Machine-learning estimates, not calculations

- P212121 GeF2(011) on F-43m AlSb(110): ML-estimated r2SCAN+rVV10 work of separation per unit area 0.4 J/m²
- ErMg (111) [Pm-3m]/Sr3P2O8 (0001) [R-3m]: ML-estimated r2SCAN+rVV10 (remark: this method failed a lab check: work of separation) work of separation per unit area 1.5 J/m²
- Pm-3m YPt3(110) on I41md TaAs(103): ML-estimated r2SCAN+rVV10 work of separation per unit area 3.2 J/m²
- Ca (110) [Fm-3m]/YScO3 (110) [Pnma]: ML-estimated r2SCAN+rVV10 (remark: this method failed a lab check: work of separation) work of separation per unit area 1.5 J/m²
- CuSe2 (010) [Pnnm]/Nb5Ge3 (101) [I4/mcm]: ML-estimated r2SCAN+rVV10 work of separation per unit area 3.3 J/m²
- LaMg (100) [Pm-3m]/MgAl2Se4 (0001) [R-3m]: ML-estimated r2SCAN+rVV10 (remark: this method failed a lab check: work of separation) work of separation per unit area 0.7 J/m²
- Ag (110) [Fm-3m]/TaN (10-10) [P-6m2]: ML-estimated r2SCAN+rVV10 work of separation per unit area 1.5 J/m²
- Sr3As4 (110) [Fdd2]/ZnS (100) [F-43m]: ML-estimated r2SCAN+rVV10 work of separation per unit area 0.8 J/m²
- In (101) [I4/mmm]/CuS (0001) [P6_3/mmc]: ML-estimated r2SCAN+rVV10 work of separation per unit area 1.1 J/m²
- HfTe5 (010) [Cmcm]/AuSn4 (001) [Ccce]: ML-estimated r2SCAN+rVV10 work of separation per unit area 0.3 J/m²
- YZn (100) [Pm-3m]/LaTe (100) [Fm-3m]: ML-estimated r2SCAN+rVV10 work of separation per unit area 1.3 J/m²
- RbLaS2 (0001) [R-3m]/HfO2 (101) [P4_2/nmc]: ML-estimated r2SCAN+rVV10 work of separation per unit area 0.2 J/m²